# Machine-learning estimates for known or invented materials (not first-principles results)

With ML-BEEF-vdW, on RPBE's structures, we obtain for MgCoSi2O6(010) (Cc, No. 9) a ΔE_ads of H* (DFT, BEEF-vdW) of 0.27 eV.

With ML-HSE06 + SOC, we obtain for the GaAs/InGaSb (In fraction 0.625) interface, coherently strained to (110)-oriented InAs (remark: this method failed a lab check) a conduction band offset of the second layer with respect to the first layer of 0.81 eV.

Calculations on an As atom occupying a Si lattice site in Gd2Si2O7 (gadolinium pyrosilicate) (C2/m, No. 12) (defect formation energy minimized over growth conditions) with ML-r2SCAN with HSE06 band edges (remark: further charges may be stable) yield an E_form (E_F at midgap) of 1.08 eV.

With ML-r2SCAN, we obtain for Sr2MgSiV (P4/mmm) a Drude plasma frequency of 2.21 eV.

Calculations on the (010) face of ZnCr2O7 (zinc dichromate) (P21, No. 4) (from the bulk band edges) with ML-HSE06 yield a valence band maximum below the vacuum level of 9.71 eV.

With ML-r2SCAN, we obtain for Si4PdZn3 (P4/mmm, No. 123) an incompressibility of 106 GPa.

Calculations on the Ge/In0.0625Ga0.9375As0.5Sb0.5 interface, coherently strained to (110)-oriented GaAs with ML-HSE06 + SOC (remark: this method failed a lab check) yield a conduction band offset of the second layer with respect to the first layer of 0.03 eV.

Calculations on melt-quenched amorphous As-Te-Ga-Sb (33 at.% Te, 13 at.% Ga and 7 at.% Sb, balance As) with ML-r2SCAN+D3 (remark: a learned potential made the glass) yield a formation energy per atom of -0.01 eV per atom.

With ML-r2SCAN with HSE06's shift, we obtain for amorphous Si28Te67In5 (remark: a learned potential made the glass; this method failed a lab check) a predicted Tauc-plot optical bandgap of 1.08 eV.

With ML-HSE06 + SOC, we obtain for the InGaAs (In fraction 0.3125)/GaAs interface, coherently strained to (001)-oriented InP (remark: this method failed a lab check) a valence band offset of the first layer with respect to the second layer of -0.10 eV.

Calculations on LiCoInF6 (P42nm, No. 102) with ML-r2SCAN+U yield an E_form of -2.77 eV per atom.

Calculations on Ba vacancy hopping in Ba3CaTa2O9 (barium calcium tantalate) (P63/mmc, No. 194) (ion charge: 2, path: the easiest) with ML-HSE06 on a learned potential's paths yield an activation energy for migration of 2.39 eV.

With ML-r2SCAN+rVV10 with HSE06 band edges, we obtain for cubic CdSe (110) contacted by orthorhombic TiSi (210) (remark: this method failed a lab check) a Schottky barrier Φ_n of -0.20 eV.

With ML-r2SCAN, we obtain for ScMo(0001) (P3m1, No. 156) a work function Φ of 3.08 eV.

With ML-r2SCAN, we obtain for Cs8Hf3ZrSe12 (C2/m, No. 12) (for T = 300 K) a lattice thermal conductivity κ_l in the absence of isotopic disorder of 0.36 W/mK.

Calculations on Y3Sc2Al3O12 garnet with ML-HSE06 yield an ion-clamped dielectric constant of 3.48.

Calculations on CaLa2GeO6(10-2) (P21/c, No. 14) (from the bulk band edges) with ML-HSE06 yield a valence band maximum below the vacuum level of 5.83 eV.

With ML-r2SCAN+rVV10 with HSE06 band edges, we obtain for 1L-arsenene contacted by Pb (100) (remark: this method failed a lab check) a Schottky barrier Φ_n of 0.62 eV.

Calculations on a-ZrO2 covered by Zn3Be with ML-r2SCAN (remark: a learned potential made the glass) yield a work per unit area to separate the interface without relaxation of 1.64 J/m2.

Calculations on the (013) surface of Sc3GaS6 (F222) with an ML model of the study of adsorption in HSE06+D4 (starting from r2SCAN's structures) yield a NH3 adsorption energy (HSE06+D4) of -1.45 eV.

Calculations on NdGa2 (Cmmm, No. 65) with ML-r2SCAN yield an E_form of -0.75 eV per atom.

With ML-r2SCAN, we obtain for YCl3·6H2O (P2/c, No. 13) an average electron effective mass of 0.48 m0.

Calculations on YCu5In(011) (Pnma, No. 62) with ML-BEEF-vdW, on RPBE's structures yield a ΔE_ads of H* (DFT, BEEF-vdW) of -0.44 eV.

With ML-r2SCAN+rVV10, we obtain for the (010) surface of EuIn16Ga18GeP36 (Pm) a surface energy σ of 0.88 J/m2.